Estimates for ideal, clean interfaces

| Crystal | Theory | Remark | Work of interfacial separation per unit area [J m⁻²] |
|---|---|---|---|
| Na (110) on top of Pd₂Si (101̄1) (Fe2P type) | ML-r²SCAN+rVV10 | this method has passed no lab check, and failed one on pairs that react | 1.54 |